Estimated by a model fitted to DFT

We ran estimated HSE06 on the complex formed by substitutional Ga on the C site and substitutional P on the C site in 4H-CSi and found that its association energy (neutral defects, > 0 is attractive) is 2.32 eV.
We ran ML-HSE06 on the complex formed by substitutional C on the Si site and Li in an interstitial position in α-quartz O2Si (space group P3221) and found that its association energy (neutral defects, > 0 is attractive) is 1.89 eV.